crystal; space group; method; imaginary part of the interband dielectric function at 0.75 eV
Y5Si9NiPt4Au4; P-4m2, no. 115; ML-r²SCAN; 32.5
Mg2GeSbAs; P21/m, no. 11; ML-r2SCAN+rVV10; 6.1
ZrVCa2; P4/mmm, no. 123; ML-r²SCAN; 37.6
CaRhIr2Ga4; R-3m, no. 166; ML-r²SCAN; 26.8